Values estimated by a neural network for real and hypothetical materials.

1. Ge3AsO4F3 (space group P1, #1): ML-DFT-r2SCAN vibrational free energy at 50 K 55.8 meV/atom
2. Sc2GeS4 (space group Pnma, #62): ML-r2SCAN+rVV10 vibrational free energy at 50 K 38.2 meV/atom
3. Ga2BiSbO8 (space group Cmmm, #65): ML-DFT-r2SCAN vibrational free energy at 50 K 70.4 meV/atom
4. Bi3Ba10Sb3 (space group P-62m, #189): ML-DFT-r2SCAN vibrational free energy at 50 K 10.3 meV/atom